Estimates, from a fitted model

# ML-estimated bulk modulus B [GPa]; ML-estimated melting point T_m [K]; ML-estimated thermal conductivity [W/(m K)]
Si₄Pd₅ | 167 1313 15
lanthanum lead nickel oxide La₁.₇₁Pb₀.₂₉NiO₄ | 133 1974 2.0
Na0.95Cu0.05F | 48.4 1112 5.5
Os₀.₉₈S₀.₀₂C₂ | 359 2285 54
MgAl2Ge2O8 | 105 1824 4.3
La1.96Ba0.04NiO4 | 131 2158 2.7
rubidium rhenium nickel telluride Rb₃Re₃Ni₂Te₁₄ | 22.9 945 1.8
PbAlO2Br | 45.9 1200 1.5
intermetallic Os₀.₃Ir₀.₇ | 371 2735 100
tantalum bismuth oxide Ta₄Bi₃O₁₅ | 120 1643 2.0
AlAs4Na8PTi | 30.6 1095 1.2
HReO₄ | 18.9 507 2.6
ytterbium neodymium sulfide YbNdS₃ | 82 1824 1.4
nickel vanadium sulfide NiV₂S₄ | 93 1392 3.1
PAlCu₂ | 108 1131 40
SbCo2Pt2 | 186 1389 12